Cs$_4$Mg$_3$H$_{10}$ in #64, point defect Al$_{Mg}$ by ML-DD-RSH-CAM (remark: further charges may be stable) → (0/1+) donor level above the valence band 4.81 eV
NdBiSn$_2$O$_7$ in #14 by ML-r²SCAN+U → compression modulus 143 GPa
C$_2$H$_{20}$CuK$_2$N$_6$O$_{22}$P$_6$ in #2 by ML-DFT-HSE06 → predicted band-gap energy 4.37 eV
Ti$_3$Sb/GaAs(001) metal-semiconductor junction by ML-r²SCAN with HSE06 band edges (remark: this method failed a lab check) → Schottky barrier to the conduction band 0.56 eV